Approximate values from a learned model for known or invented materials (not simulated directly)

AuMg (P-1), (010) surface by ML-r²SCAN -> work function 4.02 eV